Hg1 In6 Mg2 S12 (P1̄) by ML-r2SCAN -> mass-specific isochoric heat capacity at 298 K 0.36 J/g·K
Pd2 Pt1 Zr1 (I4̄m2) by ML-r2SCAN -> imaginary part of the dielectric function at 633 nm 23
Co6 Fe2 Ga3 W2 (I4/mmm) by ML-r2SCAN -> figure of merit ρ0λ 20 ×10⁻¹⁶ Ω m²
Ca2 Ir1 O4 (Cmmm) by ML-r2SCAN -> max. plasma freq. 1.0 eV